1. K3Zn2SbO6 in C2/m, Fe on Sb's site: ML-hybrid DFT (HSE06) (remark: further charges may be stable) transition level above valence band (+1/0) 0.30 eV
2. In0.125Al0.1875Ga0.6875As/InP on GaAs(001): ML-HSE06 + SOC (remark: this method failed a lab check) electron barrier from the first layer into the second -0.19 eV